Surrogate-model predictions

Formula & Space group & Case & Functional & Remark & Result \\
\hline
β-Si3N4 & - & Hf_Si-In_Si associate & ML-estimated HSE06 & shallow levels aren't counted & (+1/0) defect level above the top of the valence band 0.07 eV \\
alpha-Al2O3 & R-3c & Nb_Al-N_i associate & ML-HSE06 & shallow levels aren't counted & (+2/+1) defect level above the top of the valence band 1.83 eV \\